# Machine-learning estimates for known or invented materials (not calculations)

ML-r2SCAN+rVV10 run on Cd2Ag4Ge2TeSe3S4 (Fmm2) finished: electron density of states mass = 0.11 m_e
ML-r2SCAN+rVV10 run on SnTaO4 (P-1) finished: electron density of states mass = 2.1 m_e
ML-r2SCAN+U run on olivine-type CaMnGeO4 finished: electron density of states mass = 0.4 m_e
ML-r2SCAN run on Ba2EuAlO5 (P21) finished: electron density of states mass = 13 m_e
ML-r2SCAN+U run on LaLu3Mn4O12 (Pm) finished: electron density of states mass = 1.8 m_e
ML-r2SCAN+rVV10 run on NaLi6Tl3Ag2Cl18 (Pbcm) finished: electron density of states mass = 0.6 m_e
ML-r2SCAN run on strontium monoaluminate (Pnma) finished: electron density of states mass = 0.8 m_e
ML-r2SCAN+rVV10 run on CsLuGeS3 (P21/m) finished: electron density of states mass = 1.1 m_e